{"formula": "S4Sc2Zn", "sg": "Fd-3m", "case": "H at an interstitial site (H_{i})", "xc": "ML-HSE06", "remark": "further charges may be stable", "E(+1/0) - E_VBM [eV]": 1.59}
{"formula": "melt-quenched amorphous Se-Ga-Ge-Nb (19 at.% Ga, 17 at.% Ge and 16 at.% Nb, balance Se)", "xc": "ML-r2SCAN+rVV10", "remark": "a learned potential made the glass", "E_form [eV atom⁻¹]": -0.47}
{"formula": "titanium nitride (001) on a Ti-terminated titanium aluminum carbide 312 (0001) substrate", "xc": "ML-r2SCAN+rVV10", "remark": "this method failed a lab check", "work of separation [J m-2]": 2.85}
{"formula": "amorphous Ta77Hf15Si8 oxide", "xc": "ML-r2SCAN+rVV10", "remark": "a learned potential made the glass", "mass density (ρ) [g cm⁻³]": 7.33}
{"formula": "O6Sc2Te", "sg": "P321", "xc": "ML-r2SCAN, quasi-harmonic to first order", "mean linear thermal expansion coefficient at room temperature from r2SCAN [ppm/K]": 5.0}
{"formula": "amorphous Ga82La18 oxide", "xc": "an ML model of a learned potential", "mass density (ρ) [g cm⁻³]": 4.69}
{"formula": "AsGa3O4", "sg": "P63", "case": "Li at an interstitial site (Li_{i}), under the most favorable growth conditions for the defect", "xc": "ML-r2SCAN with HSE06 band edges", "remark": "further charges may be stable", "defect formation energy at mid-gap [eV]": 0.78}
{"formula": "VIr3(110) with a zirconium disilicide (010) overlayer", "xc": "ML-r2SCAN+rVV10", "remark": "this method failed a lab check", "work of separation [J m-2]": 5.67}